B₀.₈₁Si₀.₁₉O₁.₅₉ glass / ML-r2SCAN with HSE06's shift (remark: a learned potential made the glass; this method failed a lab check) / estimated Tauc band gap: 8.04 eV
Ge₀.₁₁As₀.₆Te₀.₂₉ glass / ML-r2SCAN with HSE06's shift (remark: a learned potential made the glass; this method failed a lab check) / estimated Tauc band gap: 0.69 eV
amorphous Al45In29Sn26 oxide / ML-r2SCAN with HSE06's shift (remark: a learned potential made the glass; this method failed a lab check) / estimated Tauc band gap: 3.02 eV
calcium zirconium oxynitride glass (Zr/(Ca+Zr) = 0.49, N/(N+O) = 0.45) / ML-r2SCAN with HSE06's shift (remark: a learned potential made the glass; this method failed a lab check) / estimated Tauc band gap: 3.15 eV
Hf₀.₆₉Ti₀.₂Al₀.₁₁O₁.₉₄₅ glass / ML-r2SCAN with HSE06's shift (remark: a learned potential made the glass; this method failed a lab check) / estimated Tauc band gap: 4.32 eV
B₀.₅₃P₀.₂₄Si₀.₂₃O₁.₈₅₅ glass / ML-r2SCAN with HSE06's shift (remark: a learned potential made the glass; this method failed a lab check) / estimated Tauc band gap: 7.74 eV
amorphous Mo87B13 oxynitride with 62% N / ML-r2SCAN with HSE06's shift (remark: a learned potential made the glass; this method failed a lab check) / estimated Tauc band gap: 2.74 eV
Ge₀.₀₈As₀.₂₁Sb₀.₁₄S₀.₅₇ glass / ML-r2SCAN with HSE06's shift (remark: a learned potential made the glass; this method failed a lab check) / estimated Tauc band gap: 1.96 eV
Si₀.₅As₀.₁₅Te₀.₁₇S₀.₁₈ glass / ML-r2SCAN with HSE06's shift (remark: a learned potential made the glass; this method failed a lab check) / estimated Tauc band gap: 1.32 eV
Al₀.₄Ti₀.₃₄La₀.₂₆O₁.₆₇ glass / ML-r2SCAN with HSE06's shift (remark: a learned potential made the glass; this method failed a lab check) / estimated Tauc band gap: 4.53 eV
As₀.₂₂Te₀.₀₄S₀.₇₄ glass / ML-r2SCAN with HSE06's shift (remark: a learned potential made the glass; this method failed a lab check) / estimated Tauc band gap: 1.91 eV
silicon lanthanum oxynitride glass (La/(Si+La) = 0.31, N/(N+O) = 0.85) / ML-r2SCAN with HSE06's shift (remark: a learned potential made the glass; this method failed a lab check) / estimated Tauc band gap: 3.85 eV
amorphous Ti92Si8 oxide / ML-r2SCAN with HSE06's shift (remark: a learned potential made the glass; this method failed a lab check) / estimated Tauc band gap: 4.04 eV
La₀.₆₁Ga₀.₂₇Zr₀.₁₂O₁.₅₆ glass / ML-r2SCAN with HSE06's shift (remark: a learned potential made the glass; this method failed a lab check) / estimated Tauc band gap: 5.02 eV
hafnium zirconium oxynitride glass (Zr/(Hf+Zr) = 0.12, N/(N+O) = 0.41) / ML-r2SCAN with HSE06's shift (remark: a learned potential made the glass; this method failed a lab check) / estimated Tauc band gap: 3.33 eV
amorphous Ge21In11Te68 / ML-r2SCAN with HSE06's shift (remark: a learned potential made the glass; this method failed a lab check) / estimated Tauc band gap: 0.59 eV